These notes report only estimates from a machine-learned model of what the named methods would give, not calculations or measurements. Some random noise has been added.

The short answer is that the estimated DFT (r2SCAN) dopant segregation energy (best interface site relative to the semiconductor interior, negative if the interface is preferred) for one boron atom in an interstitial position at the interface of Ge(110) with an overlayer of TaSi2 (remark: an idealized interface) is about -3.24 eV.
With exchange and correlation described by estimated hybrid DFT (HSE06), the capture energy (drop in energy on adding one neutral interstitial to the neutral cluster) for the Ag_i defect bound to a dopant-vacancy complex of composition GaV in diamond-cubic Ge (Fd-3m) is 3.49 eV.
The table lists the estimated hybrid DFT (HSE06) binding energy (neutral defects, energy cost of separating the pair) for the V_Ga-V_Ga complex in zinc-blende GaSb (F-43m) as 1.11 eV.
For the sulfur-on-Si substitution placed at the Al2O3-on-Si(001) interface (remark: an idealized interface; a learned potential made the glass), the minimum segregation energy (interface minus semiconductor interior, at the most favourable site) at the estimated DFT (r2SCAN) level of theory is about -2.2 eV.
System: a complex of La-site Sr and O-site F in hexagonal La2O3; functional: estimated hybrid DFT (HSE06); E_b (neutral pair from neutral constituents, positive if bound): 4.4 eV.
The entry for Pb(001) on MnP-structured NiSi(111) with 1.78 ML of titanium between them (remark: this method has passed no lab check, and failed one on pairs that react) records the estimated r²SCAN+rVV10 work of separation after relaxation as about 2.7 J m⁻².
The pairing energy (energy released on pairing) for neutral pair from neutral constituents that estimated hybrid DFT (HSE06) assigns to the nickel-chromium pair (Ni_i–Cr_i) in zinc-blende SiGe (atomically ordered alloy) is 0.5 eV.
Applied to S on Si's site next to W on Ge's site in zinc-blende SiGe (F-43m, an ordered alloy), estimated hybrid DFT (HSE06) gives the binding energy (neutral pair from neutral constituents, positive if bound) as 2.3 eV.
Method: estimated DFT (r2SCAN); property: film-substrate work of separation (including relaxation, with the impurity remaining on the surface where it is more stable); structure: the Sn(100)/Si-ended 312 MAX-structured Ti3SiC2(0001) interface with 1.1e15 atoms/cm² of nitrogen (remark: not checked against measurements); value: 0.1 J m⁻².
Evaluating the relaxed work of adhesion for the Bi(0001)/MgB-ended aluminium diboride-structured MgB2(10-14) junction incorporating 7.8 atoms/nm² of boron (remark: not checked against measurements) with estimated DFT (r2SCAN) gives 0.2 J m⁻².
Note that the estimated DFT (r2SCAN) segregation energy per atom (most stable interface position minus a position inside the semiconductor) for an extra zinc atom between lattice sites in the interfacial region of NbH2 (relaxed from COD 9009022)/Si(110) (remark: an idealized interface) is about -2.2 eV.
The estimated r²SCAN+rVV10 number for the work of adhesion (energy per area to part the interface into relaxed surfaces, leaving the impurity where the energy is lower) of the Sn(100)/MnP-structured PtSi(111) stack with fluorine at an areal density of 5.3 nm^-2 between the layers (remark: this method has passed no lab check, and failed one on pairs that react) is about 0.7 J m⁻².
The estimated hybrid DFT (HSE06) functional places the complex binding energy (neutral pair from neutral constituents, energy released on pairing) for H incorporated on the N sublattice adjacent to Mn incorporated on the Al sublattice (HN–MnAl) in 2H-aluminum nitride at 1.00 eV.
Density functional theory with estimated DFT (r2SCAN) puts the segregation energy (energy change on moving the dopant from inside the semiconductor to its most stable interface site) for the FeB4 (relaxed from COD 1512396)/Si(110) heterointerface hosting substitutional arsenic on the Si site (remark: an idealized interface) at -0.7 eV.
For the solute segregation energy (energy with the dopant at its preferred interface site less that with it in the semiconductor) of a single molybdenum interstitial at the buried interface of TiB2-covered Si(111) (remark: an idealized interface), estimated DFT (r2SCAN) yields about -2.1 eV.
